B4 Cu1 O10 Sc2 (P21/c) by ML-r2SCAN+U -> magnetisation μ0M 0.068 T
Co1 Ga2 O4 (Pnma) by ML-r2SCAN+U -> magnetisation μ0M 0.001 T